Estimates for ideal, clean interfaces

At the estimated r²SCAN+rVV10 level, Ta2Ni(110) on top of BaSe3(100) (remark: this method failed a lab check: work of separation) shows an ideal work of separation of 3.53 J/m².

At the estimated r²SCAN+rVV10 level, TiIr3(100) on top of VB2(10-11) shows an ideal work of separation of 4.77 J/m².

According to estimated r²SCAN+rVV10, La4Ti3O12(10-14) on top of RbF(100) has an ideal work of separation of 0.68 J/m².

According to estimated r²SCAN+rVV10, Pb(001) deposited on OsB2(110) (remark: this method has passed no lab check, and failed one on pairs that react) has an ideal work of separation of 1.61 J/m².